Estimates, from a fitted model

For each compound: ML-estimated melting point [kelvin]; ML-estimated average volume per atom [Å³]
Hf0.93Y0.07O1.943 2587, 11.5
N$_6$O$_2$F$_4$ 176, 13.9
CeB$_2$Pt 2077, 14.3
KIn2I7 525, 44
CdPd$_4$Sc 1563, 16.2
Y$_2$Ge$_5$Pd$_3$ 1333, 18.0
CaNaBr$_3$ 835, 30
Pd5Si2 1455, 14.1
Hg$_6$TbLaAs$_2$O$_{11}$ 1139, 16.5
FeNaK$_2$F$_6$ 1072, 14.5
In$_3$AlEr$_2$As$_4$P$_2$ 1362, 24
R-3m S5Cd2 949, 22
K0.14Cs0.86Cl 879, 36
Ru$_8$Ga$_9$Lu$_{26}$ 1398, 22
Ga$_2$Ce$_3$ 1242, 27
GaB$_6$ 1578, 8.8
fluorine 78.0, 15.2